The following values are all machine-learning estimates of the named functional's results, rather than calculations or measurements. Some random noise has been added.

At the estimated r2SCAN level, the interfacial work of separation (both surfaces relaxed, impurity retained by the one that binds it more strongly) for an overlayer of Nb(110) on scheelite-type LiYF4(101) with Mg at an areal density of 9.9 nm^-2 at the buried interface (remark: not checked against measurements) is 0.7 J/m².
With the estimated r2SCAN+rVV10 functional, the relaxed work of separation (cost per unit area of detaching the film, with the impurity on the more favourable face) for wurtzite-type ZnO(10-10) covered first with 11.9 atoms/nm² of O and then with Cr(110) (remark: this method failed a lab check: a work of adhesion's change between two substrates) works out to about 0.9 J/m².
For the segregation energy (final minus initial energy as the dopant leaves the semiconductor interior for the best interface site) for N at an interstitial site located at the Si(001)/Rh boundary (remark: an idealized interface), the estimated r2SCAN value is -1.1 eV.
Here the work of separation for Ag(111) deposited over N at a coverage of 3/4 ML on K2NiF4-type Sr2TiO4(001) (remark: this method failed a lab check: a work of adhesion's change between two substrates) is given by estimated r2SCAN+rVV10 as 0.32 J/m².
Within estimated HSE06, the pair dissociation energy (energy needed to split the neutral pair into isolated neutral defects) for θ-Al2O3 containing S on the O sublattice and Li at an interstitial site as nearest neighbours comes to -0.4 eV.
The entry for a pair of adjacent defects in monolayer MoS2 comprising a single Nb atom replacing Mo and a single Ba atom replacing Mo records the estimated HSE06 defect binding energy (pair and separate parts all uncharged, positive means bound) as about 0.9 eV.
The value we adopt for the estimated HSE06 defect-defect binding energy of the 1NN complex of vanadium occupying one Ge site with an extra Fe atom between lattice sites in SiGe, ordered as zinc blende (the real alloy is random) (remark: all defects neutral) is 1.3 eV.
According to estimated HSE06, the association energy (energy released on pairing, with all species neutral) for a single Ba atom replacing Al and one Bi atom in place of a host N atom in adjacent positions in the wurtzite AlN lattice equals 0.91 eV.
The estimated r2SCAN work of adhesion (energy per area to part the interface into relaxed surfaces, leaving the impurity where the energy is lower) for Ir(111) in contact with Pt-ended delafossite-type PtCoO2(0001) across an interface containing F impurities at 1.0e15 cm⁻² (remark: not checked against measurements) is 1.7 J/m².
Estimated r2SCAN relaxed work of separation (cost per unit area of detaching the film, with the impurity on the more favourable face) for Mg(0001) on W-ended tungsten carbide-type WC(0001) with 3.0 atoms/nm² of F between them (remark: not checked against measurements): 2.5 J/m².
The estimated r2SCAN+rVV10 data give the separation energy per unit area (after relaxation, impurity kept on the side that minimizes the energy) for an interface holding 9.2 atoms of C per square nanometre between Co(0001) and Ti-ended PbTiO3(100) (tetragonal perovskite structure) (remark: this method failed a lab check: a work of adhesion's change between two substrates) as about 1.05 J/m².
The estimated r2SCAN+rVV10 number for the work of separation (relaxed, with the impurity staying on whichever surface gives the lower energy) of a layer of Cu(111) on a substrate of HfGeO4(001) (scheelite structure) with O at 1/4 monolayer coverage sandwiched between them (remark: this method failed a lab check: a work of adhesion's change between two substrates) is about 1.24 J/m2.
At the estimated r2SCAN level, the relaxed work of separation (cost per unit area of detaching the film, with the impurity on the more favourable face) for HfSi(111) (FeB structure) coated with Zn(0001), with S at 1/4 monolayer coverage at the boundary (remark: not checked against measurements) is about 0.5 J/m2.
The estimated r2SCAN data give the work of separation (relaxed, with the impurity staying on whichever surface gives the lower energy) for the Cd(0001)/LaOBr(001) (matlockite structure) interface after the addition of 8.7 atoms of C per square nanometre (remark: not checked against measurements) as 0.1 J/m².
For reference, the estimated r2SCAN interface segregation energy (lowest-energy interface site minus semiconductor bulk site) for interstitial Co at the plane of contact between In (body-centred tetragonal) and Si(110) (remark: an idealized interface) is -1.4 eV.
The predicted neutral-pair binding energy for an adsorbed Zn atom and an empty W lattice site in adjacent positions in the monolayer WS2 lattice, using estimated HSE06, is about 4.4 eV.
The short answer is that the estimated r2SCAN interfacial dopant segregation energy for an interstitial Ru atom at the plane of contact between VRh and Ge(001) (remark: an idealized interface) is about -2.06 eV.
According to estimated HSE06, the binding energy for a single S atom replacing O adjacent to an interstitial O atom in InGaZnO4 (P2/m) (remark: all defects neutral) equals 0.1 eV.
